Surrogate-model predictions

| crystal | functional | remark | work of separation [J/m²] |
|---|---|---|---|
| Pm-3m HoRh(110) on Pbcn Mo2C(010) | surrogate r2SCAN+rVV10 | - | 3.6 |
| Cu(001)/NbN(110) interface | surrogate r2SCAN+rVV10 | this method has passed no lab check, and failed one on pairs that react | 3 |
| R-3m Bi4Se3(0001) on P42/mnm TaO2(100) | surrogate r2SCAN+rVV10 | - | 0.3 |
| Co(0001)/VSi2(11−21) interface | surrogate r2SCAN+rVV10 | this method has passed no lab check, and failed one on pairs that react | 4.6 |
| DyNiSb(100)/monoclinic Al2O3(100) | surrogate r2SCAN+rVV10 | - | 0.8 |
| Ti2InN(0001)/B6P(01-12) | surrogate r2SCAN+rVV10 | this method failed a lab check: work of separation | 5.3 |
| CaSe(100)/AlInAs2(100) [zincblende (110)] | surrogate r2SCAN+rVV10 | - | 0.4 |
| TmIn3(100)/BAsO4(100) | surrogate r2SCAN+rVV10 | this method failed a lab check: work of separation | 1.6 |